These calculated values have been blurred a little, so none is exact.

Note on the (H_i + Si_Y) complex in C-type Y2O3: metastable double donor level (2+/1+) above E_v with approximate r²SCAN is 3.24 eV.
The approximate r²SCAN functional places the metastable double acceptor level (1−/2−) above E_v for the (N_O + Mg_Hf) complex in ordered Hf0.5Zr0.5O2 (#7, an ordered alloy) at about 1.4 eV.
According to approximate HSE06, the metastable double acceptor level (1−/2−) above E_v for the (v_N + B_Si) complex in Si2N2O (#36) (remark: B_Si–v_N can rearrange into a lower defect) equals 4.53 eV.
With exchange and correlation described by approximate r²SCAN, the metastable transition level (5+/4+) above E_v for Li on Ga's site next to N on O's site in beta-Ga2O3 (C2/m) (remark: Li_Ga–N_O(+5) has rearranged away from the named sites; the host may rearrange around Li_Ga–N_O(+5); Li_Ga–N_O(+5) may not be converged) is -0.25 eV.
We consider the (Sr_Hf + F_O) complex in ordered Hf0.5Zr0.5O2 (#7, an ordered alloy), for which the approximate r²SCAN metastable double acceptor level (1−/2−) above E_v is 5.10 eV.
Within approximate r²SCAN, the metastable triple acceptor level (2−/3−) above E_v for the (Cu_i + Mg_Si) complex in alpha-quartz SiO2 (remark: the host may rearrange around Mg_Si–Cu_i(-3); Mg_Si–Cu_i(-3) may not be converged; Mg_Si–Cu_i can rearrange into a lower defect) comes to about 6.90 eV.
System: a vacancy of O next to a vacancy of O in InGaZnO4 (P2/m, an ordered alloy); functional: approximate r²SCAN; metastable triple donor level (3+/2+) above E_v: about 0.2 eV.
Approximate r²SCAN puts the metastable acceptor level (0/1−) above E_v for the (Cu_i + Zn_Al) complex in alpha-Al2O3 (remark: Zn_Al–Cu_i can rearrange into a lower defect) at about 6.50 eV.
We consider Li on Ga's site next to P on N's site in wurtzite GaN (P63mc) (remark: Li_Ga–P_N can rearrange into a lower defect), for which the approximate HSE06 metastable donor level (1+/0) above E_v is 1.19 eV.
According to approximate PBE0, the metastable transition level (3−/4−) above E_v for the (v_Si + Ge_Si) complex in β-Si3N4 (remark: Ge_Si–v_Si(-4) may not be converged; Ge_Si–v_Si can rearrange into a lower defect) equals 3.6 eV.
The approximate HSE06 number for the metastable double donor level (2+/1+) above E_v of a Ga_P center in InP (remark: Ga_P(+1) can rearrange into a lower defect) is about 0.30 eV.
Estimated metastable triple acceptor level (2−/3−) above E_v for the (H_i + Sr_Hf) complex in ordered Hf0.5Zr0.5O2 (#7, an ordered alloy) (approximate HSE06): 2.92 eV.
This section concerns the (Zr_La + Y_La) complex in A-type La2O3, whose metastable donor level (1+/0) above E_v in approximate HSE06 is 5.20 eV.
